Crystal & Symmetry & System & Functional & Remark & Result \\
\hline
Pnma TiSi(210) on R-3m SnSb2Te4(0001) & - & - & ML-r²SCAN+rVV10 with HSE06 band edges & this method failed a lab check & Schottky barrier Φ$_{n}$ -0.19 eV \\
HfTi2Ga3 & C2/m & (30-1) surface & ML-PBEsol & - & E$_{surf}$ 1.80 J m-2 \\
Ni$_{5}$ZnSi$_{2}$ & Cmmm, no. 65 & (221) facet & an ML model of the study of adsorption in HSE06+D4 (starting from r²SCAN+rVV10's structures) & - & HSE06-D4 adsorption energy of CO -1.96 eV \\
BaGd$_{3}$Al$_{2}$Zn$_{3}$ & P2$_{1}$/m, no. 11 & - & ML-r2SCAN & - & unscreened plasma frequency 2.06 eV \\